Machine-learning estimates, not calculations

We ran surrogate r2SCAN+rVV10 on trigonal TiSe2 (0001) with an orthorhombic Cr3C (011) overlayer and found that its work of separation is 2.2 J/m².
We ran surrogate r2SCAN+rVV10 on cubic SrTl (110) with a cubic Li (110) overlayer and found that its work of separation is 1.1 J/m².
We ran surrogate r2SCAN+rVV10 on cubic Bi2Ir2O7 (111) with a monoclinic Pt6Si5 (001) overlayer and found that its work of separation is 2.8 J/m².
We ran surrogate r2SCAN+rVV10 on orthorhombic TiSi (210) with a cubic V3Sb (100) overlayer and found that its work of separation is 3.6 J/m².
When Pm-3m TbMg(100) on Pnma CaH2(011) is calculated with surrogate r2SCAN+rVV10 (remark: this method failed a lab check: work of separation), the work of separation is 1.6 J/m².
When Pnnm Pd2B(010) on I4/mmm Gd2BiO2(001) is calculated with surrogate r2SCAN+rVV10, the work of separation is 2.7 J/m².
We ran surrogate r2SCAN+rVV10 on cubic TiRe (100) with a monoclinic Ti8Se3 (001) overlayer and found that its work of separation is 4.8 J/m².
We ran surrogate r2SCAN+rVV10 on tetragonal MgGeP2 (001) with a trigonal Ti2O (01-11) overlayer (remark: this method failed a lab check: work of separation) and found that its work of separation is 2.2 J/m².
When cubic K2PtCl6 (110) with a cubic LiTl (110) overlayer is calculated with surrogate r2SCAN+rVV10 (remark: this method failed a lab check: work of separation), the work of separation is 0.9 J/m².
We ran surrogate r2SCAN+rVV10 on Pb (111) on top of γ-LiAlO2-structured LiAlO2 (100) (remark: this method failed a lab check: a work of adhesion's change between two substrates) and found that its work of separation is 0.3 J/m².
We ran surrogate r2SCAN+rVV10 on cubic AlAs (110) with a cubic CsCl (100) overlayer and found that its work of separation is 0.7 J/m².
When cubic Ni3Ge (110) with a cubic Mo3Ge (100) overlayer is calculated with surrogate r2SCAN+rVV10, the work of separation is 5.1 J/m².
When cubic HfIr3 (100) with a rhombohedral LaCuO3 (01-12) overlayer is calculated with surrogate r2SCAN+rVV10, the work of separation is 6.1 J/m².
When tetragonal ZrO2 (101) with a rhombohedral Cs2O (0001) overlayer is calculated with surrogate r2SCAN+rVV10, the work of separation is 0.4 J/m².
When hexagonal MoC (10-11) with a tetragonal CoPt (100) overlayer is calculated with surrogate r2SCAN+rVV10, the work of separation is 4.1 J/m².
When P-3m1 SiTe2(10-10) on Im-3m Ta(100) is calculated with surrogate r2SCAN+rVV10, the work of separation is 3.5 J/m².
When Fd-3m LaNi2(111) on P63/mmc Cr2AlC(0001) is calculated with surrogate r2SCAN+rVV10, the work of separation is 3 J/m².
We ran surrogate r2SCAN+rVV10 on Fd-3m Bi2Ir2O7(111) on P-62m CaAgP(10-10) (remark: this method failed a lab check: work of separation) and found that its work of separation is 2 J/m².
We ran surrogate r2SCAN+rVV10 on cubic HfO2 (111) with a hexagonal WN (10-10) overlayer (remark: this method failed a lab check: work of separation) and found that its work of separation is 0.8 J/m².
When P-3m1 Nd2O2S(0001) on Fmmm Rb2P3(111) is calculated with surrogate r2SCAN+rVV10, the work of separation is 0.4 J/m².
We ran surrogate r2SCAN+rVV10 on P63/mmc Ti2InN(0001) on R-3c Al2O3(01-12) (remark: this method failed a lab check: work of separation) and found that its work of separation is 2.4 J/m².
When orthorhombic RbO (011) with a cubic LaRh2 (100) overlayer is calculated with surrogate r2SCAN+rVV10 (remark: this method failed a lab check: work of separation), the work of separation is 0.8 J/m².
We ran surrogate r2SCAN+rVV10 on I4/mmm Pt2Si(100) on Pnnm PtGe2(010) and found that its work of separation is 2.3 J/m².
When rhombohedral MoS2 (0001) with a tetragonal Pt2Si (112) overlayer is calculated with surrogate r2SCAN+rVV10 (remark: this method failed a lab check: work of separation), the work of separation is 0.7 J/m².
We ran surrogate r2SCAN+rVV10 on tetragonal RbAgO (110) with an orthorhombic V3B4 (001) overlayer (remark: this method failed a lab check: work of separation) and found that its work of separation is 2.4 J/m².
When P63mc Ru7B3(0001) on Fd-3m Si(111) is calculated with surrogate r2SCAN+rVV10 (remark: this method failed a lab check: work of separation), the work of separation is 4.6 J/m².
When Cmc21 K2Se3(100) on Fd-3m La2Zr2O7(110) is calculated with surrogate r2SCAN+rVV10, the work of separation is 0.5 J/m².
When cubic CdS (110) with a cubic SrHg (100) overlayer is calculated with surrogate r2SCAN+rVV10 (remark: this method failed a lab check: work of separation), the work of separation is 1.9 J/m².
When Pa-3 PdAs2(110) on Cmc21 BaZnF4(010) is calculated with surrogate r2SCAN+rVV10 (remark: this method failed a lab check: work of separation), the work of separation is 0.5 J/m².
We ran surrogate r2SCAN+rVV10 on cubic GaAs (110) with a cubic LiTl (110) overlayer (remark: this method failed a lab check: work of separation) and found that its work of separation is 1 J/m².
We ran surrogate r2SCAN+rVV10 on hexagonal InGaO3 (11-20) with a cubic Al (110) overlayer (remark: this method failed a lab check: work of separation) and found that its work of separation is 2.2 J/m².
When orthorhombic Au2O3 (100) with a rhombohedral Sr2NI (11-20) overlayer is calculated with surrogate r2SCAN+rVV10, the work of separation is 2.3 J/m².